# Learned estimates of DFT results (not simulated directly)

crystal	symmetry	case	theory	energy of formation [eV]
rhombohedral Hf$_{4}$Ti$_{5}$PdN$_{4}$	R-3m	neutral point defect V$_\text{N}$, nitrogen chemical potential at its upper limit	ML-r²SCAN	4.47
monoclinic ScAsO$_{3}$	C2/m	neutral point defect V$_\text{O}$, oxygen chemical potential at its upper limit	ML-r²SCAN+rVV10	4.06
Ti4V3	P21/m	neutral Ti vacancy, Ti-rich	ML-r²SCAN	2.06
triclinic SnSb$_{2}$Se$_{5}$	P1	neutral point defect V$_\text{Se}$, selenium chemical potential at its upper limit	ML-r²SCAN+rVV10	0.81
Ga2SiO	I-42d	neutral O vacancy, O-rich	ML-HSE06	3.70
tetragonal Al$_{7}$Co	I4/mmm	neutral point defect V$_\text{Al}$, aluminum chemical potential at its upper limit	ML-r²SCAN	0.22
monoclinic Ba$_{2}$InUS$_{6}$	P2$_{1}$/c	neutral point defect V$_\text{U}$, uranium chemical potential at its upper limit	ML-r²SCAN	7.77
hexagonal CuLaO$_{2}$	P6$_{3}$/mmc	neutral point defect V$_\text{O}$, oxygen chemical potential at its upper limit	ML-r²SCAN	5.34
cubic elemental chromium (Cr)	Im-3m	neutral point defect V$_\text{Cr}$, chromium chemical potential at its upper limit	ML-r²SCAN	2.87
orthorhombic Nb$_{4}$Fe$_{3}$Si$_{5}$	Amm2	neutral point defect V$_\text{Fe}$, iron chemical potential at its upper limit	ML-r²SCAN	1.13
LaTaO4	P-1	neutral Ta vacancy, Ta-rich	ML-r²SCAN	14.90
NbB	Cmcm	neutral B vacancy, B-rich	ML-r²SCAN	3.02
tetragonal Na$_{7}$O$_{2}$I$_{2}$Cl	I4/mmm	neutral point defect V$_\text{O}$, oxygen chemical potential at its upper limit	ML-r²SCANh	4.92
monoclinic CuNbSe$_{2}$	P2$_{1}$/m	neutral point defect V$_\text{Nb}$, niobium chemical potential at its upper limit	ML-r²SCAN	2.18
wadsleyite-type manganese(II) orthogermanate	-	neutral point defect V$_\text{Mn}$, manganese chemical potential at its upper limit	ML-r²SCAN	2.97
Pb2UO2(AsO4)2	P-1	neutral O vacancy, O-rich	ML-r²SCAN	2.03